To the reader: each result here is what a machine-learned model estimates the named functional would give, not a calculation or measurement. Some random noise has been added.

At the surrogate HSE06 level, the pair binding strength (energy by which the neutral pair lies below its separate neutral constituents) for fluorite CaF2 with Mg substituting for Ca sitting right next to a single Ru atom replacing Ca is 1.0 eV.
The surrogate HSE06 prediction for the binding energy (separated minus paired, all defects neutral) of monolayer WS2 containing substitutional Ba on the W site and Sn occupying one W site as nearest neighbours is about 1.3 eV.
In this work, the defect-pair binding energy for a pair of adjacent defects in SiGe, ordered as zinc blende (the real alloy is random) comprising a single vanadium interstitial and Se substituting for Ge (remark: all defects neutral) at the surrogate HSE06 level is about 1.1 eV.
The segregation energy per dopant atom that surrogate r2SCAN assigns to the Rh2Si (Co2Si type)/Si(111) interface with Se occupying one Si site (remark: an idealized interface) is about -2.2 eV.
Within the surrogate HSE06 approximation, the binding energy (neutral pair relative to its separate neutral parts, positive if bound) for 4H-SiC with Ge at a site normally held by Si sitting right next to one vanadium atom in an interstitial position takes the value 0.6 eV.
Based on surrogate r2SCAN, the segregation energy (best interface site versus semiconductor bulk, negative values favour pile-up) for the W5Si3/Si(111) interface with the Fe interstitial (remark: an idealized interface) is estimated at -3.1 eV.
For an extra Mo atom between lattice sites bound to a vacant site bordered by three Ge in substitutional positions in silicon (remark: all defects neutral), surrogate HSE06 gives the binding energy of the added interstitial as about 2.9 eV.
The pairwise binding energy obtained with surrogate HSE06 for a single Br atom replacing Si with the Ag interstitial as its nearest neighbour in silicon (remark: all defects neutral) is about 1.8 eV.
At the surrogate r2SCAN level, the dopant segregation energy (positive if the dopant prefers the semiconductor interior to every interface site) for one O atom in an interstitial position at the interface that Ge(110) forms with TaSi2 (remark: an idealized interface) is -1.43 eV.
Modelling the first-neighbour pair formed by the Au_i defect and F on the Ge sublattice in SiGe, ordered as zinc blende (the real alloy is random) (remark: all defects neutral) with surrogate HSE06, one finds that the defect-pair binding energy is 3.3 eV.
This section concerns a single Pd atom replacing Ge adjacent to As occupying one Ge site in SiGe (F-43m), whose binding energy (neutral pair relative to its separate neutral parts, positive if bound) in surrogate HSE06 is 1.4 eV.
